| crystal | symmetry | case | theory | E_ads(F) from HSE06 [eV] |
|---|---|---|---|---|
| SnSi3O8 | Immm | (001) surface | an ML model of the study of adsorption in HSE06 (starting from r2SCAN's structures) | 1.32 |